# Approximate values from a learned model for possibly hypothetical materials (not simulated directly)

Formula; Symmetry; System; Method; Remark; Result
monolayer GaS on Ti(10-11); -; -; ML-r2SCAN+rVV10 with HSE06 band edges; this method failed a lab check; electron barrier 1.70 eV
cubic SrCa2; Fd-3m; -; ML-r²SCAN; -; plasma frequency 3.24 eV
Ni4PdCu; C2/m; (201) surface; ML-r²SCAN; -; work function 4.69 eV
GaAs/Ge0.875Si0.125 heterojunction, strained to In0.9375Ga0.0625As (001); -; -; ML-HSE06+SOC; this method failed a lab check; electron barrier from the first layer into the second -0.04 eV